Machine-learning estimates, not calculations

| compound | space group | system | functional | remark | result |
|---|---|---|---|---|---|
| HfO2 | Pca21 | complex of a Br_O substitution and Hf replacing an O atom | surrogate HSE06 | - | charge-neutral pair binding energy 1.44 eV |
| NiSi | Pnma | Ag migration by the vacancy mechanism, orthorhombic, on Si's site, paired with a vacancy of Si | estimated r2SCAN | - | activation energy for migration 1.79 eV |
| GaN | - | interstitial vanadium atom complexed with a Hf-on-Ga substitution | ML-estimated HSE06 | shallow levels aren't counted | (2+/+) defect level above the top of the valence band 2.29 eV |
| rutile SnO2 | - | Ca substituting for Sn beside Al replacing a Sn atom | ML-HSE06 | shallow levels aren't counted | E(+1/0) − E_VBM 0.39 eV |
| corundum (Al2O3) | - | nearest-neighbor pair of a vacant oxygen site and a Fe_Al substitution | ML-predicted HSE06 | - | complex binding energy, Fe_Al(-1) + v_O(0) → Fe_Al–v_O(-1) 1.17 eV |
| C | Fd-3m | 1NN complex of Be on the C sublattice with interstitial Cr | ML-HSE06 | - | fixed-charge binding energy for Be_C(-1) + Cr_i(+2) → Be_C–Cr_i(+1) 5.05 eV |
| beta-Ga2O3 | - | F-on-O substitution and the Zr_Ga substitutional defect on neighbouring sites | ML-predicted HSE06 | - | binding energy for all-neutral constituents -0.62 eV |
| InP | F-43m | mobile interstitial W with charge +4, zinc-blende | ML-predicted r2SCAN | - | migration energy 1.98 eV |
| diamond-cubic Ge | Fd-3m | vanadium (V, which isn't a vacancy) on Ge's site next to interstitial O | ML-hybrid DFT (HSE06) | shallow levels aren't counted | trap level E$_{t}$ − E$_{v}$ (+/−) 0.47 eV |
| SiO2 | P3221 | Cu migration by the interstitial mechanism, α-quartz, charge 0 | surrogate r2SCAN | - | long-range migration barrier 0.14 eV |
| 4H-SiC | P63mc | nearest-neighbor pair of a Sc_Si substitution and Ge substituting for C | ML-estimated HSE06 | shallow levels aren't counted | transition level above valence band (0/-1) 1.27 eV |
| fluorite CaF2 | - | interstitial Ge atom in the -2 charge state | estimated HSE06 | - | hopping barrier for long-range diffusion 1.09 eV |
| zinc-blende GaAs | - | As on Ga's site next to Nb on Ga's site | estimated HSE06 | - | binding energy (positive if they attract) (Fermi level at the conduction band's bottom) 0.33 eV |
| bixbyite Y2O3 | - | nearest-neighbour pair of Ga at a site normally held by O and As on the Y sublattice | ML-predicted HSE06 | - | energy released by the reaction As_Y(+2) + Ga_O(+5) → As_Y–Ga_O(+7) -0.52 eV |
| hafnon, HfSiO4 | - | Fe_Si substitution beside Be substituting for Si | estimated HSE06 | shallow levels aren't counted | charge transition level (-2/-3) below the conduction band minimum 4.62 eV |
| silicon | - | substitutional Se on the Si site with one Li atom in an interstitial position as its nearest neighbour | ML-predicted HSE06 | - | binding energy, neutral complex from neutral partners 0.54 eV |